Machine-learning estimates, not calculations

## WSe₂(0001) with a Zr₅Al₃C(101̄0) overlayer
ML-predicted r²SCAN+rVV10 results
remark: this method failed a lab check: work of separation
W_sep: 0.8 J/m²

## AuZn(111) with a ZrRh₃(100) overlayer
ML-predicted r²SCAN+rVV10 results
W_sep: 3.82 J/m²